Surrogate-model predictions

We ran estimated r2SCAN+rVV10 on ScGe2(010) covered by YGa2(10-11) and found that its work of separation W_sep is 2.15 J/m^2.
When VFeSb(110) covered by InGaO3(11-20) is calculated with estimated r2SCAN+rVV10, the work of separation W_sep is 2.05 J/m^2.